Properties predicted by machine learning for materials that may not exist (not calculations)

ML-r2SCAN run on La2RuNi4Si4 in Fmmm, (001) surface finished: E_vac − EF = 2.36 eV
ML-r²SCAN+U run on Fe1 O15 Sr5 Ti4 in No. 12, neutral Fe vacancy defect, Fe-rich finished: E_f = 7.41 eV
ML-r2SCAN run on Li8V5S14 in P21/m, (10-1) surface finished: surface energy per unit area = 0.31 J m⁻²
ML-r2SCAN run on VIn on an amorphous Al2O3 substrate (remark: a learned potential made the glass) finished: work of separation W_sep without relaxation = 0.54 J m⁻²
ML-r2SCAN run on amorphous (SiO2)0.83(ZrO2)0.09(GeO2)0.08 (remark: a learned potential made the glass) finished: static relative permittivity = 4.52
ML-r²SCAN+rVV10 run on amorphous (SnO2)0.599(BaO)0.235(In2O3)0.07(ZnO)0.096 (remark: a learned potential made the glass) finished: mass density (ρ) = 6.16 g cm⁻³
ML-r2SCAN run on Cr1 Pt6 Zr1 in No. 123 finished: ħω_p = 3.92 eV
ML-r²SCANh run on Na2Cr2W2O13 in P2 finished: static dielectric constant κ = 9.1
ML-r²SCAN+rVV10 run on Ga12 Ge3 S14 Se7 in No. 141 finished: bulk elastic modulus = 35.0 GPa
ML-r2SCAN run on As7 P1 S20 in No. 1 finished: modulus of rigidity (G) = 4.80 GPa
ML-r2SCAN run on Ba1 La1 Mg1 O6 Sb1 (100) surface in No. 216, from the bulk band edges finished: VBM depth below vacuum = 4.85 eV
ML-r²SCAN, quasi-harmonic to first order run on Ca1 F4 La2 O2 in No. 14 finished: average linear CTE at room temperature (r2SCAN) = 13.9 ppm/°C
ML-r2SCAN run on Co1 O3 Y1 in No. 62 finished: formation energy from the elements = -2.61 eV per atom
ML-r²SCAN+U run on AlNb3O6 in P6322 finished: estimated electronic band gap = 1.54 eV
ML-r²SCAN+rVV10 run on film of Cd(0001) on SiO2(111) (α-cristobalite type) (remark: this method failed a lab check) finished: ideal work of separation = 0.45 J m⁻²
ML-HSE06 + SOC run on In0.8125Ga0.1875As0.3125P0.6875/Al0.5In0.5As interface on InP(001) (remark: this method failed a lab check) finished: CBO (In0.5Al0.5As relative to In0.8125Ga0.1875As0.3125P0.6875) = 0.34 eV
ML-optB86b-vdW run on La2 S3 Y1 in No. 164 finished: estimated electronic band gap = 0.00 eV
ML-r2SCAN run on C3 S1 Ti3 V1 in No. 221 finished: estimated electronic band gap = 0.00 eV
ML-r2SCAN run on Ni1 S6 Ti3 (0001) surface in No. 148 finished: E_vac − EF = 4.93 eV
ML-r2SCAN run on Br1 I1 Nb1 O1 (20-1) surface in No. 5, from the bulk band edges finished: VBM depth below vacuum = 5.79 eV
ML-r2SCAN run on RuGa in Pm-3m, (100) surface finished: Ead of F using r²SCAN = -0.81 eV
ML-r²SCAN+rVV10 run on amorphous Mo70Ge30 oxide (remark: a learned potential made the glass) finished: E_form = -2.12 eV per atom
ML-r²SCAN+rVV10 run on ML Bi2Te3 contacted by 1T-TaSe2 finished: ideal work of separation (unrelaxed) = 0.27 J m⁻²
ML-r²SCAN+rVV10 run on BL CuTe2I (remark: this method failed a lab check) finished: W_sep = 0.301 J m⁻²